Formula, Symmetry, Case, Method, Remark, (+1/0) thermodynamic transition level above the valence band edge [eV]
CdMgSrP2, No. 11, phosphorus vacancy (V_P), ML-HSE06 hybrid DFT, further charges may be stable, 1.45